Properties predicted by machine learning for materials that may not exist (not first-principles results)

With ML-r2SCAN+U+rVV10, we obtain for CrUI6 (space group #12) an energy offset ΔE to the next same-spin valence band of 0.068 eV.

With ML-r2SCAN+U, we obtain for TiMn2O6 (space group #85) an energy offset ΔE to the next same-spin valence band of 0.008 eV.

Calculations on InCoW2O7 (space group #8) with ML-r2SCAN+U yield an energy offset ΔE to the next same-spin valence band of 0.261 eV.

With ML-r²SCAN, we obtain for GdCeO2Se (space group #156) an energy offset ΔE to the next same-spin valence band of 1.727 eV.

Calculations on CsCeSe2 (space group R-3m) with ML-r2SCAN+rVV10 yield an energy offset ΔE to the next same-spin valence band of 1.464 eV.

Calculations on CsVSe2S (space group #2) with ML-r2SCAN+rVV10 yield an energy offset ΔE to the next same-spin valence band of 0.090 eV.

With ML-r2SCAN+U, we obtain for TlCu3O2 (space group #164) an energy offset ΔE to the next same-spin valence band of 0.006 eV.

With ML-r2SCAN+U, we obtain for NiBiCrO4 (space group #91) an energy offset ΔE to the next same-spin valence band of 0.002 eV.

With ML-r²SCAN, we obtain for KRuN4 (space group #88) an energy offset ΔE to the next same-spin valence band of 0.012 eV.

With ML-r²SCAN, we obtain for LiInCr4S8 (space group #216) an energy offset ΔE to the next same-spin valence band of 0.000 eV.

Calculations on Rb2NaUCl6 (space group #12) with ML-r2SCAN+U yield an energy offset ΔE to the next same-spin valence band of 0.003 eV.

Calculations on Sr2TlCu2TaS8 (space group I4/mcm) with ML-r²SCAN yield an energy offset ΔE to the next same-spin valence band of 0.005 eV.

With ML-r2SCAN+U, we obtain for Fe2Sn3Bi(PO4)6 (space group #1) an energy offset ΔE to the next same-spin valence band of 0.833 eV.

Calculations on Na3InCr2S6 (space group C2/m) with ML-r²SCAN yield an energy offset ΔE to the next same-spin valence band of 0.005 eV.

Calculations on Y2BiIrO8 (space group Cmmm) with ML-r²SCAN yield an energy offset ΔE to the next same-spin valence band of 0.084 eV.

With ML-r²SCAN, we obtain for BaMnAsCl (space group #129) an energy offset ΔE to the next same-spin valence band of 0.003 eV.